Task: estimate the ML-r2SCAN+rVV10 result for Br1 F3 Gd4 S4 (Pba2, No. 32).
Answer: hole mass 1.1 m_e

Task: estimate the ML-r2SCAN+rVV10 result for C₁₆H₁₅AuN₂Se₂ (P1̄, triclinic).
Answer: hole mass 5 m_e

Q: What does ML-r2SCAN meta-GGA give for F1 H2 N1 Zn1 (Pna2$_{1}$, No. 33)?
A: The hole mass is 2.5 m_e.

Q: What does ML-r2SCAN meta-GGA give for Cs3 Ge2 Na1 S2 Se6 Sr2 (P31c, No. 159)?
A: The hole mass is 2.5 m_e.

Task: estimate the ML-r2SCAN+U result for Cr1 Li3 O8 P2 (C2/m, No. 12).
Answer: hole mass 5 m_e

Task: estimate the ML-r2SCAN+U+rVV10 result for Br6 Tl1 W1 (C2/c, No. 15).
Answer: hole mass 2.2 m_e

Q: What does ML-r2SCAN, averaged at 300 K, over all directions give for In2 Mg2 Se5 (P-3m1, No. 164)?
A: The mean hole mass is 1.9 mₑ.

Q: What does ML-r2SCAN, averaged at 300 K, over all directions give for AlIn4AgTe8Se (R3)?
A: The mean hole mass is 1.3 mₑ.